Surrogate-model predictions

formula & theory & remark & result \\
\hline
orthorhombic BeSiN2(100) covered by rhombohedral Ti2O3(11-20) & estimated r²SCAN+rVV10 & this method failed a lab check: work of separation & work per unit area to separate the interface into two free surfaces 2.91 J/m2 \\
cubic FeS2(100) covered by orthorhombic CaTiO3(010) & estimated r²SCAN+rVV10 & - & work per unit area to separate the interface into two free surfaces 0.86 J/m2 \\
zinc-blende AgI(111)B covered by monoclinic Ir4Si5(001) & estimated r²SCAN+rVV10 & this method failed a lab check: work of separation & work per unit area to separate the interface into two free surfaces 1.08 J/m2 \\
tetragonal Cu2ZnSiTe4(103) covered by hexagonal K3Bi(0001) & estimated r²SCAN+rVV10 & - & work per unit area to separate the interface into two free surfaces 0.8 J/m2 \\
rhombohedral AgScO2(01-12) covered by fcc Cu(100) & estimated r²SCAN+rVV10 & this method failed a lab check: work of separation & work per unit area to separate the interface into two free surfaces 1.34 J/m2 \\
Sb(0001)/HfGeO4(001) (scheelite type) stack & estimated r²SCAN+rVV10 & this method failed a lab check: a work of adhesion's change between two substrates & reversible work per unit area to separate the interface into two free surfaces 0.29 J/m2 \\
cubic Ir(111) covered by rhombohedral Bi(0001) & estimated r²SCAN+rVV10 & - & work per unit area to separate the interface into two free surfaces 1.7 J/m2 \\
Fd-3m Ge(100) on F-43m InP(110) & estimated r²SCAN+rVV10 & - & work per unit area to separate the interface into two free surfaces 1.28 J/m2 \\